ML estimates for known or invented materials (not calculations):

Crystal, Symmetry, Functional, Highest plasma frequency [eV]
Al3Pd2Ca5, "Cmcm, no. 63", ML-r2SCAN, 3.12